Approximate values from a learned model for known or invented materials.

Calculations on tetragonal K2ZnPuO6 [I4/m, No. 87] with ML-r2SCAN+U yield a formation energy of -2.02 eV per atom.
With ML-DD-RSH-CAM, we obtain for Ba on F's site in BaH6F8 [P-62c] (remark: further charges may be stable) a transition level above valence band (0/-1) of 9.34 eV.
Calculations on a single indium impurity atom in cubic Pt [Fm-3m, No. 225] with ML-DFT-r2SCAN yield a heat of solution from its element of -1.69 eV.
With ML-r2SCAN+rVV10, we obtain for bilayer CrSeI (remark: this method failed a lab check) a work of separation of 0.250 J/m².
Calculations on rhombohedral LuCu6Ta7O22 [R-3, No. 148] with ML-DFT-HSE06 yield an electronic permittivity of 5.40.
Calculations on tetragonal Ag2LiGaO4 [I-4, No. 82] with ML-DFT-HSE06 yield an estimated band gap of 0.62 eV.
With ML-DFT-r2SCAN, we obtain for P in Cu at 900 K a free energy of segregation to grain boundaries of -0.83 eV.
Calculations on amorphous 79.5TiO2–16.9La2O3–3.6Nb2O5 (mol%) with ML-r2SCAN+rVV10 (remark: a learned potential made the glass) yield a formation energy of -3.47 eV/atom.
Calculations on Ba20Ca2Y3Te25 [R-3m] with ML-r2SCAN+rVV10 yield a formation energy of -1.98 eV per atom.
Calculations on monoclinic Ac2Al2In3Te3Pt2 [C2/m, No. 12] with ML-r2SCAN+rVV10 yield an estimated band gap of 0.00 eV.
Calculations on the interface of In0.875Ga0.125As0.5625Sb0.4375 with Ga0.125In0.875As on AlSb(110) with ML-HSE06+SOC (remark: this method failed a lab check) yield a hole barrier from the first layer into the second of 0.31 eV.
With ML-DFT-r2SCAN, we obtain for the (011) face of monoclinic Zn2GaPN4 [Pc, No. 7] an ionization potential of 5.35 eV.
Calculations on orthorhombic Ni2HfO4 [Pnma, No. 62] with ML-r2SCAN+U+rVV10 (remark: without LO-TO splitting) yield a highest zone-center phonon frequency of 713 cm⁻¹.
With ML-DFT (LDA), we obtain for monoclinic F2Ge5 [C2/c, No. 15] a bulk modulus of 50.8 GPa.
With ML-DFT-r2SCAN, we obtain for orthorhombic NiAlS2 [I212121, No. 24] (temperature: 300 K) an isotopically pure lattice thermal conductivity of 3.6 W/(m K).
Calculations on a vacant sulfur site in tetragonal Cd2GeS4 [I-42m, No. 121] with ML-DFT-HSE06 (remark: further charges may be stable) yield a transition level above valence band (+1/0) of 1.07 eV.
With ML-DFT-r2SCAN, we obtain for orthorhombic Nb2GaFe12Co3 [Imma, No. 74] an estimated band gap of 0.00 eV.
With ML-r2SCAN+rVV10, we obtain for Y2S3 [Pnma] (remark: without LO-TO splitting) a highest zone-center phonon frequency of 353 cm⁻¹.
Calculations on C23H16S [P-1] with ML-r2SCAN+rVV10 yield a formation energy of 0.05 eV per atom.
With ML-DFT-r2SCAN, we obtain for tetragonal Ca3MgSb4N4 [P4/mmm, No. 123] a plasma frequency of 4.81 eV.
Calculations on orthorhombic YSiBiB2O8 [Pbca, No. 61] with ML-DFT-r2SCAN yield a formation energy of -2.76 eV per atom.
With ML-r2SCAN+rVV10, we obtain for the Co(0001)/β-NaFeO2-structured LiGaO2(100) interface (remark: this method failed a lab check) a work of separation of 1.96 J/m².
Calculations on a VZn3/Si(100) stack, with segregated Zr with ML-r2SCAN with HSE06 band edges (remark: this method failed a lab check) yield an electron barrier of 0.38 eV.
Calculations on the interface of In0.5Ga0.5As0.5Sb0.5 with In0.0625Al0.875Ga0.0625As on InP(001) with ML-HSE06+SOC (remark: this method failed a lab check) yield a hole barrier from the first layer into the second of 0.90 eV.